Surrogate-model predictions

The Al_Zr-Se_O complex in monoclinic zirconium dioxide (P2₁/c) was studied in ML-estimated HSE06, where its E_bind (neutral defects, > 0 is attractive) equals 2.14 eV.

The Sr_Si-Oᵢ complex in zinc blende SiGe (compositionally ordered alloy) was studied in ML-estimated HSE06, where its E_bind ((Sr_Si–Oᵢ)× formed from Sr_Si× + Oᵢ×, > 0 is attractive) equals 0.7 eV.

The B_W-v_Se complex in 2H-tungsten diselenide (P6₃/mmc) was studied in ML-HSE06, where its E_bind ((B_W–v_Se)× formed from B_W× + v_Se×, > 0 is attractive) equals 1.14 eV.

F on N's site next to Li on Si's site in Si2N2O (Cmc21) was studied in surrogate HSE06, where its E_bind ((F_N–Li_Si)× formed from F_N•• + Li_Si′′, > 0 is attractive) equals 4.27 eV.

Cl on N's site next to interstitial Fe in wurtzite AlN (P63mc) was studied in ML-HSE06, where its E_bind (Fermi energy at the conduction band edge, > 0 is attractive) equals 0.6 eV.

Within ML-predicted HSE06, B on Mg's site next to interstitial F in MgO (Fm-3m) is found to have an E_bind (neutral defects, > 0 is attractive) of 6.21 eV.

Within ML-estimated HSE06, the Mo_La-Laᵢ complex in rhombohedral perovskite LAO is found to have an E_bind ((Mo_La–Laᵢ)• formed from Mo_La′ + Laᵢ••, > 0 is attractive) of 2.61 eV.

Cl on O's site next to Ti on Zn's site in wurtzite ZnO (P63mc) was studied in estimated HSE06, where its E_bind (neutral defects, > 0 is attractive) equals -0.77 eV.

Within ML-predicted HSE06, the In_B-O_As complex in cubic boron arsenide (F4̄3m) is found to have an E_bind ((In_B–O_As)• formed from In_B× + O_As•, > 0 is attractive) of 1.32 eV.

The F_O-Naᵢ complex in quartz (silica) (P3₂21) was studied in surrogate HSE06, where its E_bind (neutral defects, > 0 is attractive) equals 4.2 eV.

Within ML-HSE06, Ga on Ge's site next to interstitial vanadium (V, which isn't a vacancy) in diamond-cubic Ge (Fd-3m) is found to have an E_bind (Fermi energy at mid-gap, > 0 is attractive) of 0.7 eV.

Within ML-predicted HSE06, the Sn_C-Feᵢ complex in cubic diamond (carbon) is found to have an E_bind ((Sn_C–Feᵢ)•• formed from Sn_C× + Feᵢ••, > 0 is attractive) of 0.79 eV.

Within surrogate HSE06, the B_Si-Ge_Si complex in beta-silicon carbide is found to have an E_bind ((B_Si–Ge_Si)′ formed from B_Si′ + Ge_Si×, > 0 is attractive) of 0 eV.

Within estimated HSE06, the Zn_Ga-Nᵢ complex in zinc blende gallium arsenide (F4̄3m) is found to have an E_bind (Fermi energy at the conduction band edge, > 0 is attractive) of -0.29 eV.

The F_N-S_N complex in α-gallium nitride was studied in ML-predicted HSE06, where its E_bind ((F_N–S_N)••• formed from F_N•• + S_N•, > 0 is attractive) equals -0.79 eV.

Within estimated HSE06, the Cl_F-I_F complex in fluorite calcium fluoride is found to have an E_bind ((Cl_F–I_F)• formed from Cl_F× + I_F•, > 0 is attractive) of 1.08 eV.

The Zr_Ge-v_O complex in rutile germania (P4₂/mnm) was studied in ML-HSE06, where its E_bind (Fermi energy at mid-gap, > 0 is attractive) equals 0.05 eV.

The Cu_Sc-Ge_Sc complex in C-type scandia was studied in ML-HSE06, where its E_bind ((Cu_Sc–Ge_Sc)• formed from Cu_Sc× + Ge_Sc•, > 0 is attractive) equals 0.54 eV.

Within estimated HSE06, the Li_Ti-Sc_Ti complex in anatase titanium dioxide is found to have an E_bind ((Li_Ti–Sc_Ti)′′ formed from Li_Ti′ + Sc_Ti′, > 0 is attractive) of 0.1 eV.

The Al_Ga-Na_Ga complex in CuAu-type InGaAs₂ (compositionally ordered alloy) was studied in ML-estimated HSE06, where its E_bind (neutral defects, > 0 is attractive) equals 0.06 eV.

Within surrogate HSE06, the In_Ga-Beᵢ complex in beta-gallium(III) oxide (C2/m) is found to have an E_bind (neutral defects, > 0 is attractive) of 0.19 eV.

Within surrogate HSE06, the As_O-Zrᵢ complex in monoclinic HfZrO₄ (HZO) (Pc) (compositionally ordered alloy) is found to have an E_bind ((As_O–Zrᵢ)′′′ formed from As_O′ + Zrᵢ′′, > 0 is attractive) of 0.45 eV.

Within surrogate HSE06, the Nb_Ga-Zn_Ga complex in zinc blende gallium phosphide (F4̄3m) is found to have an E_bind (neutral defects, > 0 is attractive) of 1.52 eV.

The Na_Zr-Y_Zr complex in tetragonal ZrSiO₄ (zirconium silicate) (I4₁/amd) was studied in surrogate HSE06, where its E_bind (neutral defects, > 0 is attractive) equals 0.62 eV.

Within ML-estimated HSE06, the Be_Zn-Ga_Te complex in sphalerite zinc telluride is found to have an E_bind (neutral defects, > 0 is attractive) of 0.22 eV.

The Ga_B-Mo_B complex in h-boron nitride (P6₃/mmc) was studied in surrogate HSE06, where its E_bind (neutral defects, > 0 is attractive) equals 0.48 eV.

Within ML-estimated HSE06, the As_S-Lu_W complex in 2H-tungsten disulfide (P6₃/mmc) is found to have an E_bind ((As_S–Lu_W)× formed from As_S× + Lu_W′ + h⁺, > 0 is attractive) of 0.27 eV.

Within ML-predicted HSE06, a vacancy of Hf next to a vacancy of Hf in HfO2 (Pca21) is found to have an E_bind (Fermi energy at the conduction band edge, > 0 is attractive) of -1.44 eV.

Within ML-estimated HSE06, the Hf_Si-P_Si complex in beta-silicon nitride is found to have an E_bind ((Hf_Si–P_Si)′ formed from Hf_Si× + P_Si′, > 0 is attractive) of 1.05 eV.

The Li_Mo-v_S complex in 2H-molybdenum disulphide (P6₃/mmc) was studied in ML-HSE06, where its E_bind ((Li_Mo–v_S)′′ formed from Li_Mo′′ + v_S×, > 0 is attractive) equals 1.24 eV.

Ca on Y's site next to interstitial F in cubic Y2O3 (Ia-3) was studied in ML-HSE06, where its E_bind ((Ca_Y–Fᵢ)′ formed from Ca_Y′ + Fᵢ×, > 0 is attractive) equals 0.29 eV.

Within ML-estimated HSE06, Ca on In's site next to Ga on In's site in bixbyite In2O3 (Ia-3) is found to have an E_bind ((Ca_In–Ga_In)′ formed from Ca_In′ + Ga_In×, > 0 is attractive) of 0.07 eV.